Estimated by a model fitted to DFT

ML-r²SCAN+rVV10 predicts that Ga(111) with an YH₂(110) overlayer has a work per unit area to separate the interface into two free surfaces of 1.7 J/m^2.